Approximate values from a learned model for real and hypothetical materials (not simulated directly).

According to ML-HSE06 + SOC, the ZnS₁₋ₓTeₓ (x = 0.75)/HgₓMg₁₋ₓS (x = 0.6875) heterojunction grown on InP(001) (remark: this method failed a lab check) has a conduction band step from ZnS₀.₂₅Te₀.₇₅ to Hg₀.₆₈₇₅Mg₀.₃₁₂₅S of -1.38 eV.

According to ML-r²SCAN+rVV10, Al3Sc(111) on MoSi2(101) (molybdenum disilicide structure) (remark: this method failed a lab check) has a work of separation W_sep of 2.77 J/m^2.

At the ML-DFT-r2SCAN level, KFrCuF4 (Cmcm) shows an electron band mass of 4.3 m0.

According to ML-r²SCAN+rVV10, Pnma NiGe(001) on Cmcm ZrSi(010) (remark: this method failed a lab check) has a work of separation W_sep of 2.51 J/m^2.

At the ML-DFT-HSE06 level, monoclinic Ba₂N₂F (C2/c) shows an estimated energy band gap of 0.26 eV.

At the ML-HSE06 + SOC level, the Al₀.₅₆₂₅Ga₀.₄₃₇₅As₀.₉₃₇₅P₀.₀₆₂₅/germanium heterojunction grown on GaAs(001) (remark: this method failed a lab check) shows a valence band step from Ge to Al₀.₅₆₂₅Ga₀.₄₃₇₅As₀.₉₃₇₅P₀.₀₆₂₅ of -0.97 eV.

At the ML-r²SCAN+rVV10 level, amorphous Hf45Ti32Ba23 oxide (remark: a learned potential made the glass) shows a mass density ρ_m of 6.58 g/cm3.

According to ML-r²SCAN+rVV10, monoclinic Y₂Mg₃ONSe₃Br (P2₁/m) has a ΔH_f of -2.04 eV atom⁻¹.

At the ML-r²SCAN+rVV10 level, amorphous Al74Mg26 oxynitride with 10% N (remark: a learned potential made the glass) shows a Young modulus of 150 GPa.

According to ML-DFT-HSE06, orthorhombic La₂MgGaO₆ (C222) has an estimated energy band gap of 0.00 eV.

According to ML-DFT-r2SCAN, amorphous Co71Cu18Al11 (remark: a learned potential made the glass) has a formation energy per atom (E_form) of 0.07 eV atom⁻¹.

At the ML-r²SCAN+rVV10 level, 1L-ZrS₂/molybdenum (110) shows a W_ad (unrelaxed) of 2.50 J/m^2.

According to ML-r²SCAN+rVV10, CeZrMn6S10 (P2/c) has a hole effective mass m_p* of 2.87 m0.

At the ML-HSE06 + SOC level, In0.3125Al0.6875As/In0.875Al0.125As on In0.6875Ga0.3125As(001) (remark: this method failed a lab check) shows a valence band step from In₀.₈₇₅Al₀.₁₂₅As to In₀.₃₁₂₅Al₀.₆₈₇₅As of -0.21 eV.

According to ML-DFT-r2SCAN, Te12Mo4Ir9S12 (C2/m) has an estimated energy band gap of 0.06 eV.

At the ML-DFT-r2SCAN level, the (010) surface of ScNb5B5 (C2/m) shows an E_surf of 2.74 J/m^2.

According to ML-DFT-r2SCAN, monoclinic FeSbSO₂F₆ (P2/m) has an ε(0) of 6.34.

According to ML-DFT-r2SCAN, tetragonal Ca₂IrPt₃Au₄ (P4̄m2) has an intraband plasma frequency of 3.26 eV.

At the ML-DFT-r2SCAN level, amorphous SiO₂/HfO₂ with a mixed-oxide dipole layer (50% Sn, 50% V) (remark: a learned potential made the glass; this method failed a lab check; the HfO2 is largely crystalline) shows a change in threshold voltage of -0.144 V.

At the ML-DFT-r2SCAN level, monoclinic CuGa₂RhS₅ (Cm) shows an electronic contribution to the dielectric constant from r2SCAN of 9.1.

According to ML-r²SCAN and r²SCAN+rVV10, triclinic ZnIn₂Te₃S (P1) has an ε(0) of 11.4.

At the ML-r²SCAN with HSE06's shift level, amorphous Mo55Si45 oxide (remark: a learned potential made the glass; this method failed a lab check) shows an estimated optical gap E_opt from Tauc extrapolation of 4.17 eV.

According to ML-DFT-r2SCAN, orthorhombic TmMg₃Au₂(230) (Pmc2₁) has a r²SCAN ΔE_ads(F) of -2.87 eV.

At the ML-r²SCAN+rVV10 level, orthorhombic CdNiAs₃ (Pmn2₁) shows a ΔH_f of -0.12 eV atom⁻¹.